Estimates for ideal, clean interfaces

At the ML-estimated r²SCAN+rVV10 level, Ag2BaSnS4(001)/scandium nitride (100) shows a work of interfacial separation of 0.67 J/m^2.
At the ML-estimated r²SCAN+rVV10 level, indium monotelluride (110)/tetragonal germanium dioxide (110) (remark: this method failed a lab check: work of separation) shows a work of interfacial separation of 0.96 J/m^2.